According to ML-r2SCAN+rVV10, tetragonal BiOF (001) covered by tetragonal TaO2 (100) has a smallest cross-interface atomic separation of 2.00 Å.
At the ML-r2SCAN+rVV10 level, P-4m2 InGaP2(112) [zincblende (110)] on Fm-3m ZrO2(111) shows a smallest cross-interface atomic separation of 1.96 Å.
According to ML-r2SCAN+rVV10, I4/mmm In(110) on R-3c Al2O3(01-12), fit 2 has a smallest cross-interface atomic separation of 2.39 Å.
According to ML-r2SCAN+rVV10, Fm-3m NdS(100) on Ia-3 Y2O3(110) has a smallest cross-interface atomic separation of 2.34 Å.
According to ML-r2SCAN+rVV10, orthorhombic LaScO3 (100) covered by tetragonal Nb3Si2 (110) has a smallest cross-interface atomic separation of 1.97 Å.
According to ML-r2SCAN+rVV10, cubic CaF2 (111) covered by cubic SiC2N4 (100), lattice match 2 has a smallest cross-interface atomic separation of 1.66 Å.
At the ML-r2SCAN+rVV10 level, P-4m2 CdZnTe2(001) [zincblende (100)] on Fm-3m TaN(100) shows a smallest cross-interface atomic separation of 2.26 Å.
According to ML-r2SCAN+rVV10, cubic ZnSe2 (100) covered by cubic ErAs (100) has a smallest cross-interface atomic separation of 2.58 Å.
According to ML-r2SCAN+rVV10, monoclinic SrGa4O7 (110) covered by cubic ZrW2 (111) has a smallest cross-interface atomic separation of 2.05 Å.
According to ML-r2SCAN+rVV10, hexagonal Ru (10-10) covered by cubic SrSe (100) has a smallest cross-interface atomic separation of 2.56 Å.
According to ML-r2SCAN+rVV10, trigonal Ge2Sb2Te5 (0001) covered by cubic YPt3 (100) has a smallest cross-interface atomic separation of 2.56 Å.
According to ML-r2SCAN+rVV10, hexagonal LaSeF (10-12) covered by monoclinic XeF4 (10-2) has a smallest cross-interface atomic separation of 2.18 Å.
At the ML-r2SCAN+rVV10 level, orthorhombic ZnAs (001) covered by cubic BeTe (110) shows a smallest cross-interface atomic separation of 2.26 Å.
At the ML-r2SCAN+rVV10 level, I4/mcm Ta5Si3(110) on P-3m1 CaMg2As2(0001), fit 3 shows a smallest cross-interface atomic separation of 2.59 Å.
According to ML-r2SCAN+rVV10, cubic PbS (100) covered by tetragonal MgGeAs2 (001) has a smallest cross-interface atomic separation of 2.33 Å.
At the ML-r2SCAN+rVV10 level, cubic LaP (100) covered by tetragonal Hf3Si2 (100) shows a smallest cross-interface atomic separation of 2.48 Å.
According to ML-r2SCAN+rVV10, trigonal CaMg2Sb2 (10-11) covered by cubic YPd3 (100) has a smallest cross-interface atomic separation of 2.55 Å.
At the ML-r2SCAN+rVV10 level, F-43m CuCl(110) on C2/c SrGeO3(10-1) shows a smallest cross-interface atomic separation of 1.88 Å.
According to ML-r2SCAN+rVV10, SrMg2P2 (10-11) [P-3m1] covered by cubic Pt (111) has a smallest cross-interface atomic separation of 2.36 Å.
At the ML-r2SCAN+rVV10 level, trigonal SrMg2Bi2 (0001) covered by tetragonal Sr2Nb5O9 (001) shows a smallest cross-interface atomic separation of 2.03 Å.
According to ML-r2SCAN+rVV10, cubic BaSnO3 (110) covered by tetragonal ZnSiAs2 (101), lattice match 2 has a smallest cross-interface atomic separation of 1.84 Å.
According to ML-r2SCAN+rVV10, rhombohedral PtCoO2 (0001) covered by rhombohedral PdCoO2 (0001) has a smallest cross-interface atomic separation of 2.51 Å.
According to ML-r2SCAN+rVV10, cubic AlP (110) covered by hexagonal Ti5Si3 (10-10) has a smallest cross-interface atomic separation of 2.42 Å.
At the ML-r2SCAN+rVV10 level, cubic NbN (100) covered by cubic MgAg (100) shows a smallest cross-interface atomic separation of 2.20 Å.